Estimates, from a fitted model

Columns: ML-estimated modulus of compression [GPa]; ML-estimated thermal conductivity [W/m·K]; ML-estimated melting temperature [K]
Sr2As | 39.0 1.5 1629
Zn2TeO4 | 56 1.5 1177
Ba2Sr2FeH10 | 38.4 1.6 1105
Be0.9Al0.1 | 109 90 1651
triclinic Ho2Se3O9 (No. 2) | 41.5 1.9 1110
EuPd3Si0.336Sb0.144 | 116 16 1515
filled skutterudite KRu4Sb12 | 94 2.3 1319
Li6Sm3Sb5 | 43.8 2.2 1503